ML-HSE06 gives N on O's site in MgCd3O4 in P-43m (remark: further charges may be stable) an acceptor ionization energy (0/-) of 1.81 eV.

ML-HSE06 gives a tellurium monovacancy in TeAs2 in P4_32_12 (remark: further charges may be stable) an acceptor ionization energy (0/-) of 0.79 eV.

ML-r2SCAN gives a nitrogen substitutional on selenium in WSe2 in P6_3/mmc (remark: further charges may be stable) an acceptor ionization energy (0/-) of 0.27 eV.

ML-r2SCAN with HSE06 band edges gives a magnesium substitutional on gallium in ordered GaAs0.25P0.75 in P-43m (remark: further charges may be stable) an acceptor ionization energy (0/-) of 0.04 eV.

ML-HSE06 predicts that interstitial H in BaMo4O8(PO4)2 in I-42m (remark: further charges may be stable) has an acceptor ionization energy (0/-) of 2.83 eV.

ML-r2SCAN+rVV10 with HSE06 band edges predicts that a magnesium substitutional on beryllium in BeP2 in C222_1 (remark: further charges may be stable) has an acceptor ionization energy (0/-) of 2.04 eV.

ML-HSE06 gives interstitial P in BiPO4 in P-1 (remark: further charges may be stable) an acceptor ionization energy (0/-) of 3.70 eV.

ML-r2SCAN+rVV10 with HSE06 band edges predicts that a nitrogen substitutional on sulfur in CsAg2AuS2 in C2/m (remark: further charges may be stable) has an acceptor ionization energy (0/-) of 1.34 eV.